Estimates, from a fitted model

Columns: ML-estimated bulk modulus K [GPa]; ML-estimated average atomic volume [Å³]
BaZnC2O6 is 68, 12.28
CuSbTeO is 68, 19.08
tantalum niobium nitride Ta0.3Nb0.7N1.02 is 335, 10.61
chromium antimonide Cr5Sb3 is 86, 17.18
zirconium silver sulfide Zr2AgS4 is 82, 21.8
Cu3Mo4P6Se24 is 30.4, 23.5
K4Zn7Se7 is 32.6, 24.7
Na0.54Ca0.2Mg0.46Ti0.8Si2O6 is 121, 11.31
CaMg2P2 is 58, 21.7
TeN is 24.1, 19.72
Sb2O is 52, 22.1
Hf2.25Ni2Sn0.75 is 158, 16.89
TiCoTe6S15 is 20.5, 25.0
GeCu2 is 122, 13.33
Mg3Ge4 is 57, 20.5
barium magnesium arsenide BaMg2As2 is 44.8, 26.9
intermetallic Co0.27Os0.73 is 349, 13.19
gallium iodide GaI is 19.9, 32.8
La0.0585B2.8665Ba0.081Yb0.069Al1.9Si3O12 is 145, 10.57
Dy6Cd3Ag3AsS15 is 69, 22.4
cubic lithium antimonide LiSb (Fm-3m) is 30.4, 22.2
Fe4O is 142, 11.45
Na5WNO4 is 46.2, 14.29
PrFe2P3PdRh2 is 153, 14.82
hexagonal intermetallic YCu0.35In1.65 (P6_3/mmc) is 70, 23.6
scandium sulfide Sc2S is 88, 19.63
RbYbFe4P4 is 68, 16.99
Eu3TiCu3IrO10 is 155, 12.36
intermetallic EuCoSn3 is 63, 23.1
ScB2N2 is 177, 9.16
Fe0.96Ni0.04 is 155, 11.80
strontium platinum sulfide Sr2Pt3S8 is 57, 21.6